Values estimated by a neural network (not simulated directly).

Compound & Symmetry & System & Theory & Ionisation energy [eV] \\
\hline
orthorhombic Ca$_2$SnO$_4$ (0 1 0) surface & Cmmm & from the bulk band edges & ML-r2SCAN & 5.7 \\